Estimates only: a machine-learned model predicted what each named method would give, and no value below is a calculation or measurement. Some random noise has been added.

In the ML-predicted r2SCAN+rVV10 description of Cu(111)/In2O3(01-12) (corundum structure) with N at 9.4 atoms per nm² between film and substrate (remark: this method failed a lab check: a work of adhesion's change between two substrates), the interfacial work of separation is about 0.4 J/m².
ML-predicted r2SCAN predicts the segregation energy (negative when the best interface site is more stable than a site inside the semiconductor) for an interstitial Pd atom at the Si(111) face beneath a layer of Ti2In5 (remark: an idealized interface) to be -1.75 eV.
Entry for a pair of adjacent defects in silicon comprising a substitutional C atom and In on a host lattice site: ML-predicted HSE06 binding energy (drop in energy from two distant neutral defects to one neutral pair) = 1.3 eV.
The binding energy for one Al atom adsorbed on the sheet as a nearest neighbour of H occupying one Mo site in monolayer MoTe2 (remark: all defects neutral), according to ML-predicted HSE06, is 2.97 eV.
The entry for the nearest-neighbour configuration of Mg on the Si sublattice and Te on the C sublattice in 4H-SiC records the ML-predicted HSE06 binding energy (drop in energy from two distant neutral defects to one neutral pair) as about 4.4 eV.
The ML-predicted HSE06 data give the neutral-pair binding energy for a defect pair in litharge-type SnO with Ta on the Sn sublattice next to the Cr-on-Sn substitution as about 0.16 eV.
The short answer is that the ML-predicted HSE06 binding energy (separated minus paired, all defects neutral) for the 1NN complex of an empty Mo lattice site with the Cu-on-Mo substitution in monolayer MoS2 is 0.6 eV.
Here the pair binding energy for the nearest-neighbour configuration of W occupying one Al site and the Ge-on-Al substitution in AlAs (F-43m) (remark: all defects neutral) is given by ML-predicted HSE06 as about 0.0 eV.
Density functional theory with ML-predicted HSE06 puts the binding energy (drop in energy from two distant neutral defects to one neutral pair) for the Sb_O substitutional defect as a nearest neighbour of F at a site normally held by O in α-Al2O3 at about 4.3 eV.
With exchange and correlation described by ML-predicted HSE06, the neutral-pair binding energy for interstitial O paired with the H_N substitutional defect at nearest-neighbour distance in cubic BN is 6.8 eV.
For a system consisting of InGaZnO4 containing one Fe atom in an interstitial position and interstitial Au as nearest neighbours (remark: all defects neutral), the ML-predicted HSE06 binding energy is 1.1 eV.
In the case of Au(111)/W2C(111) (ζ-Fe2N structure) with 1/2 ML of C between film and substrate (remark: not checked against measurements), the relaxed work of separation (impurity left on the energetically preferred surface) from ML-predicted r2SCAN is 1.2 J/m².
For the Sc(0001)/VB(111) (CrB structure) junction incorporating 6.9e14 F atoms per square centimetre (remark: not checked against measurements), ML-predicted r2SCAN gives the interfacial work of separation (both surfaces relaxed, impurity retained by the one that binds it more strongly) as about 2.5 J/m2.
Modelling Y2O3 with Ru substituting for Y sitting right next to one Zr atom in an interstitial position with ML-predicted HSE06, one finds that the association energy (energy released on pairing, with all species neutral) is 5.2 eV.
For reference, the ML-predicted HSE06 neutral-pair binding energy (positive when the pair is more stable than its separate neutral parts) for Cu occupying one Ge site immediately neighbouring one Nb atom in place of a host Si atom in SiGe, ordered as zinc blende (the real alloy is random) is about 2.01 eV.
Within ML-predicted r2SCAN, the minimum segregation energy (interface minus semiconductor interior, at the most favourable site) for Co at an interstitial site at the interface of SiGe(110) with an overlayer of Sn (remark: an idealized interface) comes to -1.47 eV.
For the complex formed when the Ti interstitial joins the N4V complex in Si (Fd-3m) (remark: all defects neutral), the interstitial-to-cluster binding energy expected from ML-predicted HSE06 is 0.5 eV.
